Estimates for ideal, clean interfaces

| Formula | Functional | Remark | Result |
|---|---|---|---|
| HoHg (110) grown on BaS (100) | ML-estimated r2SCAN+rVV10 | this method failed a lab check: work of separation | interface separation energy 0.87 J/m² |
| RbTbSe2 (11-20) grown on HfS2 (0001) | ML-estimated r2SCAN+rVV10 | - | interface separation energy 0.37 J/m² |
| Pm-3m FeRh(111) on P-31c Ti6O(0001) | ML-estimated r2SCAN+rVV10 | - | interface separation energy 4.33 J/m² |
| AlTi4N3 (0001) grown on SrSn (001) | ML-estimated r2SCAN+rVV10 | - | interface separation energy 2.06 J/m² |
| PaAs2 (001) grown on RbErS2 (10-11) | ML-estimated r2SCAN+rVV10 | this method failed a lab check: work of separation | interface separation energy 0.56 J/m² |
| KNbO3 (010) grown on CaZrO3 (100) | ML-estimated r2SCAN+rVV10 | - | interface separation energy 2.7 J/m² |
| Ta2C (10-10) grown on ZnWO4 (010) | ML-estimated r2SCAN+rVV10 | this method failed a lab check: work of separation | interface separation energy 2.67 J/m² |
| P42/mnm V8N(100) on Pnma PtSi(100) | ML-estimated r2SCAN+rVV10 | - | interface separation energy 4.51 J/m² |
| interface between Ca (001) and Al-terminated Ti2AlN (0001) (211 MAX type) | ML-estimated r2SCAN+rVV10 | this method has passed no lab check, and failed one on pairs that react | work of interfacial separation per unit area 1.57 J/m² |
| Mo3Al2C (100) grown on Sr2NI (0001) | ML-estimated r2SCAN+rVV10 | this method failed a lab check: work of separation | interface separation energy 0.56 J/m² |
| CoSi (100) grown on YB2 (10-11) | ML-estimated r2SCAN+rVV10 | - | interface separation energy 2.86 J/m² |
| MgH2 (101) grown on Sr3P2O8 (0001) | ML-estimated r2SCAN+rVV10 | - | interface separation energy 0.47 J/m² |
| CoAl (110) grown on Mo5Si3 (110) | ML-estimated r2SCAN+rVV10 | - | interface separation energy 4.01 J/m² |
| Fm-3m Co2MnGa(100) on R-3c LaCuO3(01-12) | ML-estimated r2SCAN+rVV10 | - | interface separation energy 5.26 J/m² |
| CoSi (111) grown on NdMg2 (111) | ML-estimated r2SCAN+rVV10 | - | interface separation energy 3.59 J/m² |
| P63mc MoN(10-10) on Pm-3m UO3(110) | ML-estimated r2SCAN+rVV10 | this method failed a lab check: work of separation | interface separation energy 1.66 J/m² |
| HfTe2 (0001) grown on Ti3InN (111) | ML-estimated r2SCAN+rVV10 | - | interface separation energy 1.13 J/m² |
| P6322 Ni3N(0001) on Im-3m Mo(100) | ML-estimated r2SCAN+rVV10 | - | interface separation energy 4.82 J/m² |
| P4/mbm Ta3B2(100) on Pm-3m Ca3SnO(110) | ML-estimated r2SCAN+rVV10 | this method failed a lab check: work of separation | interface separation energy 1.85 J/m² |
| Nb3Au (100) grown on ScS (100) | ML-estimated r2SCAN+rVV10 | - | interface separation energy 2.11 J/m² |
| AlAs (100) grown on LaOF (001) | ML-estimated r2SCAN+rVV10 | - | interface separation energy 1.23 J/m² |
| interface between CuAu (101) and Y2O3 (110) (bixbyite type) | ML-estimated r2SCAN+rVV10 | this method failed a lab check: a work of adhesion's change between two substrates | work of interfacial separation per unit area 1.04 J/m² |
| InBi (001) grown on SiTe2 (0001) | ML-estimated r2SCAN+rVV10 | - | interface separation energy 0.35 J/m² |
| I4/m Ba2CaWO6(110) on Pnma SrHfO3(010) | ML-estimated r2SCAN+rVV10 | - | interface separation energy 2.76 J/m² |
| Zr3AlN (001) grown on YZn (111) | ML-estimated r2SCAN+rVV10 | - | interface separation energy 2.65 J/m² |
| Nb3B4 (101) grown on Fe (110) | ML-estimated r2SCAN+rVV10 | - | interface separation energy 4.44 J/m² |
| Pnnm RuSb2(101) on Fm-3m CaSe(100) | ML-estimated r2SCAN+rVV10 | - | interface separation energy 0.61 J/m² |
| La(111) on VSi2(0001) (C40 structure) | ML-estimated r2SCAN+rVV10 | this method has passed no lab check, and failed one on pairs that react | work of interfacial separation per unit area 2.77 J/m² |
| bcc W (100) grown on YOF (0001) | ML-estimated r2SCAN+rVV10 | this method failed a lab check: work of separation | interface separation energy 1.14 J/m² |
| TaN (10-10) [P-6m2] grown on TiW (110) [bcc (110)] | ML-estimated r2SCAN+rVV10 | - | interface separation energy 4.07 J/m² |
| TaP (103) grown on Ti2N (111) | ML-estimated r2SCAN+rVV10 | - | interface separation energy 3.65 J/m² |
| TaS2 (0001) grown on Sn2S3 (001) | ML-estimated r2SCAN+rVV10 | this method failed a lab check: work of separation | interface separation energy 0.29 J/m² |